Machine-learning estimates.

When orthorhombic Rb₄GeS₄ [Pnma] is calculated with ML-r2SCAN, the average electron effective mass is 0.48 mₑ. We ran ML-HSE06 on orthorhombic ZnBe₃Se₄ [Pmm2] and found that its estimated band gap is 3.37 eV. We ran ML-r2SCAN on amorphous SiAlScOxNy (Si:Al:Sc = 47:42:11, O:N = 79:21) (remark: a learned potential made the glass) and found that its estimated band gap (tail states included) is 3.34 eV. When the GaPSb (Sb content 50%)/AlP interface (substrate: AlP₀.₇₅Sb₀.₂₅(001)) is calculated with ML-HSE06 + SOC (remark: this method failed a lab check), the valence-band offset (GaP₀.₅Sb₀.₅ minus AlP) is 1.32 eV. We ran ML-r2SCAN+rVV10 on amorphous ZrAlOxNy (Zr:Al = 78:22, O:N = 86:14) (remark: a learned potential made the glass) and found that its modulus of elasticity is 146 GPa. When Si on Ga's site in CdGa4As4S [R3m] is calculated with ML-r2SCAN with HSE06 band edges (remark: further charges may be stable), the trap level Et − Ev (1+/0) is 1.26 eV. We ran ML-r2SCAN on trigonal NaLiLa₈Mn₁₅Pd₁₅ [P3m1] and found that its bare plasma frequency ωpl is 1.82 eV. We ran ML-r2SCAN on amorphous SiO₂/HfO₂ with a mixed-oxide dipole layer (50% Sn, 50% Zr) (remark: a learned potential made the glass; this method failed a lab check; the HfO2 is largely crystalline) and found that its threshold voltage shift is -0.101 V.